1. neodymium orthoniobate (NdNbO4) (P21/c, No. 14), neodymium–niobium anti-site defect pair, charge: 0: ML-r²SCAN energy to exchange two nearby atoms 2.66 eV
2. SrBi2Nb2O9 (Cmc21), Bi and Sr on each other's sites, charge: 0: ML-r²SCAN energy to exchange two nearby atoms 0.77 eV
3. Hf4NbGe4 (Pnma, No. 62), niobium–germanium anti-site defect pair, charge: 0: ML-r²SCAN energy to exchange two nearby atoms 3.05 eV
4. Al2InSe4 (P2/m, No. 10), indium–selenium anti-site defect pair, charge: 0: ML-r2SCAN+rVV10 energy to exchange two nearby atoms 3.44 eV
5. trimagnesium dibismuthide (Mg3Bi2) (Ia-3, No. 206), bismuth–magnesium anti-site defect pair, charge: 0: ML-r2SCAN+rVV10 energy to exchange two nearby atoms 3.48 eV
6. cadmium germanium diarsenide (CdGeAs2) (I-42d, No. 122), cadmium–germanium anti-site defect pair, charge: 0: ML-r2SCAN+rVV10 energy to exchange two nearby atoms 1.30 eV
7. CuAs2O6 (C2/m), Cu and As on each other's sites, charge: 0: ML-r²SCAN energy to exchange two nearby atoms 2.69 eV
8. VGa3 (Pm-3m), Ga and V on each other's sites, charge: 0: ML-r²SCAN energy to exchange two nearby atoms 2.16 eV
9. barium tartrate (C4H4BaO6) (P212121, No. 19), carbon–hydrogen anti-site defect pair, charge: 0: ML-r²SCAN energy to exchange two nearby atoms 1.63 eV
10. PrTmS3 (P21/m, No. 11), sulfur–thulium anti-site defect pair, charge: 0: ML-r2SCAN+rVV10 energy to exchange two nearby atoms 6.15 eV
11. InZn2 (P63/mmc, No. 194), indium–zinc anti-site defect pair, charge: 0: ML-r²SCAN energy to exchange two nearby atoms 0.44 eV
12. L21 Co2ZrAl, aluminum–zirconium anti-site defect pair, charge: 0: ML-r²SCAN energy to exchange two nearby atoms 2.02 eV
13. CaGe3Se4 (Pm, No. 6), selenium–germanium anti-site defect pair, charge: 0: ML-r2SCAN+rVV10 energy to exchange two nearby atoms 2.45 eV
14. SnNb4O12 (C2), Sn and Nb on each other's sites, charge: 0: ML-r²SCAN energy to exchange two nearby atoms 0.41 eV
15. MnCdTe2 (R3m, No. 160), cadmium–manganese anti-site defect pair, charge: 0: ML-r2SCAN+rVV10 energy to exchange two nearby atoms 0.04 eV
16. PtNiSb (F-43m), Sb and Pt on each other's sites, charge: 0: ML-r²SCAN energy to exchange two nearby atoms 2.40 eV
17. BeZnSe2 (I-42d, No. 122), beryllium–zinc anti-site defect pair, charge: 0: ML-r2SCAN+rVV10 energy to exchange two nearby atoms 0.14 eV
18. Mn4P3 (C2/m, No. 12), phosphorus–manganese anti-site defect pair, charge: 0: ML-r²SCAN energy to exchange two nearby atoms 3.51 eV
19. ScRh2As2 (I4/mmm, No. 139), arsenic–rhodium anti-site defect pair, charge: 0: ML-r²SCAN energy to exchange two nearby atoms 2.13 eV
20. ZrRh2Si2 (I4/mmm, No. 139), rhodium–silicon anti-site defect pair, charge: 0: ML-r²SCAN energy to exchange two nearby atoms 2.66 eV
21. In7ScS12 (C2/c, No. 15), scandium–indium anti-site defect pair, charge: 0: ML-r²SCAN energy to exchange two nearby atoms -0.02 eV
22. Sm2V2O7 (Fd-3m, No. 227), vanadium–samarium anti-site defect pair, charge: 0: ML-r²SCAN energy to exchange two nearby atoms 2.43 eV
23. PbSn3Te4 (Pm-3m), Pb and Sn on each other's sites, charge: 0: ML-r2SCAN+rVV10 energy to exchange two nearby atoms -0.04 eV
24. Mn2(CO3)3 (P1), Mn and C on each other's sites, charge: 0: ML-r²SCAN energy to exchange two nearby atoms 2.26 eV
25. BaAu2GaAl (P1, No. 1), gold–aluminum anti-site defect pair, charge: 0: ML-r²SCAN energy to exchange two nearby atoms 0.27 eV
26. Sc10Sb3S3 (P-62m), S and Sc on each other's sites, charge: 0: ML-r²SCAN energy to exchange two nearby atoms 4.23 eV
27. Sc4TiCr3O8 (P4/mmm, No. 123), titanium–scandium anti-site defect pair, charge: 0: ML-r²SCAN energy to exchange two nearby atoms -0.24 eV
28. Ti2PdGe2 (C2/m, No. 12), germanium–palladium anti-site defect pair, charge: 0: ML-r²SCAN energy to exchange two nearby atoms 1.11 eV
29. V3AuN (Pm-3m, No. 221), vanadium–gold anti-site defect pair, charge: 0: ML-r²SCAN energy to exchange two nearby atoms 3.15 eV
30. Ga2AlCrSe6 (C2/c, No. 15), gallium–aluminum anti-site defect pair, charge: 0: ML-r2SCAN+rVV10 energy to exchange two nearby atoms 0.19 eV
31. PdNi (Pmma, No. 51), palladium–nickel anti-site defect pair, charge: 0: ML-r²SCAN energy to exchange two nearby atoms 0.11 eV
32. SnBi2 (Fddd, No. 70), bismuth–tin anti-site defect pair, charge: 0: ML-r²SCAN energy to exchange two nearby atoms 0.11 eV